Machine-learning estimates for materials that may not exist

Within ML-DFT (r2SCAN), ordered Hf0.5Zr1.5Ge (space group Fmm2, orthorhombic) is found to have a lowest-energy plasmon of 17.8 eV.